Surrogate-model predictions

At the ML-r2SCAN+rVV10 level, Mg<sub>3</sub>Nb<sub>6</sub>O<sub>11</sub>(11-20) [P-3m1] on top of PbSe(110) [Fm-3m] shows a W<sub>sep</sub> of 1.27 J/m^2.

According to ML-r2SCAN+rVV10, InGaAs<sub>2</sub>(100) [P-4m2] [zincblende (110)] on top of BaZnF<sub>4</sub>(010) [Cmc2<sub>1</sub>] has a W<sub>sep</sub> of 0.63 J/m^2.

At the ML-r2SCAN+rVV10 level, V<sub>3</sub>S(110) [I-42m] on top of Ba<sub>2</sub>ZnAs<sub>2</sub>(010) [Ibam] (remark: this method failed a lab check: work of separation) shows a W<sub>sep</sub> of 1 J/m^2.

At the ML-r2SCAN+rVV10 level, Pnma NaMgF3(010) on P21/m ZrS3(001) shows a W<sub>sep</sub> of 0.26 J/m^2.

At the ML-r2SCAN+rVV10 level, Pnma Ni2Si(001) on Fm-3m CoSi2(111) shows a W<sub>sep</sub> of 3.17 J/m^2.

According to ML-r2SCAN+rVV10, Immm Ti3B4(001) on C2/m TiO(20-1) has a W<sub>sep</sub> of 2.08 J/m^2.

At the ML-r2SCAN+rVV10 level, the Ca(111)–SiC(10−10) (4H structure) interface (remark: this method failed its lab check) shows a W<sub>sep</sub> of 2.84 J/m^2.

At the ML-r2SCAN+rVV10 level, DyH<sub>2</sub>(111) [Fm-3m] on top of Nb<sub>2</sub>C(201) [Pnma] shows a W<sub>sep</sub> of 2.5 J/m^2.

According to ML-r2SCAN+rVV10, TlInSe<sub>2</sub>(110) [I4/mcm] on top of AgGaS<sub>2</sub>(110) [I-42d] has a W<sub>sep</sub> of 0.94 J/m^2.

At the ML-r2SCAN+rVV10 level, F-43m GaP(100) on C2/m Lu2Si2O7(110) shows a W<sub>sep</sub> of 1.01 J/m^2.

At the ML-r2SCAN+rVV10 level, Ti<sub>2</sub>GaN(0001) [P6<sub>3</sub>/mmc] on top of TbHg(110) [Pm-3m] shows a W<sub>sep</sub> of 3.23 J/m^2.

At the ML-r2SCAN+rVV10 level, BAs(111)A [F-43m] on top of NaLuS<sub>2</sub>(0001) [R-3m] shows a W<sub>sep</sub> of 0.32 J/m^2.

According to ML-r2SCAN+rVV10, TmNiSb(100) [F-43m] on top of PrOI(001) [P4/nmm] has a W<sub>sep</sub> of 0.52 J/m^2.

According to ML-r2SCAN+rVV10, LaTe(100) [Fm-3m] on top of SiC(110) [F-43m] (remark: this method failed a lab check: work of separation) has a W<sub>sep</sub> of 2.17 J/m^2.

According to ML-r2SCAN+rVV10, Mo<sub>3</sub>Al<sub>2</sub>C(100) [P4<sub>1</sub>32] on top of Sr<sub>4</sub>P<sub>2</sub>O(001) [I4/mmm] (remark: this method failed a lab check: work of separation) has a W<sub>sep</sub> of 2 J/m^2.

At the ML-r2SCAN+rVV10 level, SmRh(110) [Pm-3m] on top of RbHoS<sub>2</sub>(0001) [R-3m] (remark: this method failed a lab check: work of separation) shows a W<sub>sep</sub> of 0.56 J/m^2.

At the ML-r2SCAN+rVV10 level, InGaP<sub>2</sub>(112) [P-4m2] [zincblende (110)] on top of YPtSb(110) [F-43m] shows a W<sub>sep</sub> of 1.27 J/m^2.

At the ML-r2SCAN+rVV10 level, P63/mmc Tc(10-11) on I4/m Nb5Se4(100) shows a W<sub>sep</sub> of 2.01 J/m^2.

At the ML-r2SCAN+rVV10 level, Ba<sub>2</sub>ZnBi<sub>2</sub>(010) [Ibam] on top of AgYTe<sub>2</sub>(001) [P-42<sub>1</sub>m] shows a W<sub>sep</sub> of 0.67 J/m^2.

According to ML-r2SCAN+rVV10, Ta<sub>4</sub>AlC<sub>3</sub>(0001) [P6<sub>3</sub>/mmc] on top of Pd<sub>3</sub>Te<sub>2</sub>(010) [Cmcm] has a W<sub>sep</sub> of 3.29 J/m^2.

At the ML-r2SCAN+rVV10 level, ZrH<sub>2</sub>(112) [I4/mmm] on top of Sr<sub>2</sub>Ge(001) [Pnma] (remark: this method failed a lab check: work of separation) shows a W<sub>sep</sub> of 1.39 J/m^2.

According to ML-r2SCAN+rVV10, HfIr<sub>3</sub>(110) [Pm-3m] on top of NbGa<sub>3</sub>(001) [I4/mmm] has a W<sub>sep</sub> of 4.69 J/m^2.

At the ML-r2SCAN+rVV10 level, P63/m Nb3S4(10-10) on Pbcn Mo2C(010) shows a W<sub>sep</sub> of 2.48 J/m^2.

At the ML-r2SCAN+rVV10 level, R32 Ni3S2(10-11) on P63/mmc PdTe(10-10) shows a W<sub>sep</sub> of 0.78 J/m^2.

At the ML-r2SCAN+rVV10 level, Pmmn Cu3Al(001) on R-3c TeO3(0001) (remark: this method failed a lab check: work of separation) shows a W<sub>sep</sub> of 4.64 J/m^2.

At the ML-r2SCAN+rVV10 level, SrNbO<sub>3</sub>(101) [Pnma] on top of ScS(100) [Fm-3m] shows a W<sub>sep</sub> of 1.6 J/m^2.

At the ML-r2SCAN+rVV10 level, Pd(111) [Fm-3m] on top of LiZn(111) [Fd-3m] shows a W<sub>sep</sub> of 3.1 J/m^2.

According to ML-r2SCAN+rVV10, the Ir(111)–Nb-terminated NbB<sub>2</sub>(0001) (aluminium diboride structure) interface (remark: this method has passed no lab check, and failed one on pairs that react) has a W<sub>sep</sub> of 6.34 J/m^2.

According to ML-r2SCAN+rVV10, TbAs(100) [Fm-3m] on top of CrN(100) [Fm-3m] (remark: this method failed a lab check: work of separation) has a W<sub>sep</sub> of 1.16 J/m^2.

According to ML-r2SCAN+rVV10, HfRu(111) [Pm-3m] on top of TiS<sub>2</sub>(0001) [P-3m1] (remark: this method failed a lab check: work of separation) has a W<sub>sep</sub> of 2.58 J/m^2.

At the ML-r2SCAN+rVV10 level, P-62m Pt2Ge(10-11) on P63/m Nb3S4(10-10) shows a W<sub>sep</sub> of 1.96 J/m^2.

According to ML-r2SCAN+rVV10, Pnnm NiSb2(010) on R-3c TeO3(01-12) (remark: this method failed a lab check: work of separation) has a W<sub>sep</sub> of 1.85 J/m^2.